Machine-learning estimates, not calculations

{"compound": "YNi₂(100) (Fd3̄m)/BiVO₄(010) (Pbcn) interface", "method": "ML-r²SCAN+rVV10", "remark": "this method failed a lab check: work of separation", "W_sep [J m⁻²]": 2.09}
{"compound": "NbB₂(101̄1) (P6/mmm)/BaMg₂P₂(0001) (P3̄m1) interface", "method": "ML-r²SCAN+rVV10", "remark": "this method failed a lab check: work of separation", "W_sep [J m⁻²]": 1.31}
{"compound": "Cmcm Nb2B3(010) on C2/c YNbO4(22-1)", "method": "ML-r²SCAN+rVV10", "remark": "this method failed a lab check: work of separation", "W_sep [J m⁻²]": 2}
{"compound": "Nb₅N₆(101̄0) (P6₃/mcm)/Ba₂ZnBi₂(010) (Ibam) interface", "method": "ML-r²SCAN+rVV10", "remark": "this method failed a lab check: work of separation", "W_sep [J m⁻²]": 1.73}
{"compound": "CuZn(110) on Al2O3(11−20) (corundum structure)", "method": "ML-r²SCAN+rVV10", "remark": "this method failed a lab check: a work of adhesion's change between two substrates", "W_sep [J m⁻²]": 0.99}
{"compound": "Be(0001)/Ti-terminated Mn5Si3-type Ti₅Si₃(101̄1) stack", "method": "ML-r²SCAN+rVV10", "remark": "this method has passed no lab check, and failed one on pairs that react", "W_sep [J m⁻²]": 3.01}
{"compound": "Y₅Ge₃(0001) (P6₃/mcm)/Cu₃Al(001) (Pmmn) interface", "method": "ML-r²SCAN+rVV10", "W_sep [J m⁻²]": 2.48}
{"compound": "TmIn₃(110) (Pm3̄m)/Au₂O₃(010) (Fdd2) interface", "method": "ML-r²SCAN+rVV10", "remark": "this method failed a lab check: work of separation", "W_sep [J m⁻²]": 4.14}
{"compound": "Pm-3m NdHg(110) on Fd-3m LuRh2(110)", "method": "ML-r²SCAN+rVV10", "W_sep [J m⁻²]": 3.12}
{"compound": "Ac(111) (Fm3̄m)/ZnTiO₃(0001) (R3̄) interface", "method": "ML-r²SCAN+rVV10", "remark": "this method failed a lab check: work of separation", "W_sep [J m⁻²]": 1.98}
{"compound": "TaN(112̄0) (P6̄m2)/ScPd₃(110) (Pm3̄m) interface", "method": "ML-r²SCAN+rVV10", "W_sep [J m⁻²]": 3.6}
{"compound": "Sr₂NBr(0001) (R3̄m)/BiO₂(111) (C2/c) interface", "method": "ML-r²SCAN+rVV10", "W_sep [J m⁻²]": 0.8}
{"compound": "YNi₂(111) (Fd3̄m)/Cs(111) (Im3̄m) interface", "method": "ML-r²SCAN+rVV10", "W_sep [J m⁻²]": 0.76}
{"compound": "LiPb(011̄2) (R3̄m)/TaIr₃(111) (Pm3̄m) interface", "method": "ML-r²SCAN+rVV10", "W_sep [J m⁻²]": 2.52}
{"compound": "LiPb(101̄1) (R3̄m)/CuSe₂(101) (Pnnm) interface", "method": "ML-r²SCAN+rVV10", "W_sep [J m⁻²]": 1.5}
{"compound": "Cmcm VB(010) on Fm-3m SrSe(100)", "method": "ML-r²SCAN+rVV10", "remark": "this method failed a lab check: work of separation", "W_sep [J m⁻²]": 1.31}